YMnIrGe (P-1); ML-r²SCAN; universal anisotropy index A^U 0.87
CaFeZr(PO4)3 (R3c); ML-r²SCAN+U; band gap pressure coefficient 40 meV/GPa
MoMn₂F₈ (#2); ML-r²SCAN+U+rVV10; C13 42 GPa
FeGaIn₃Ta₂Zr₁₃ (#64); ML-r²SCAN; intensity reflection coefficient at 450 nm 51.9 %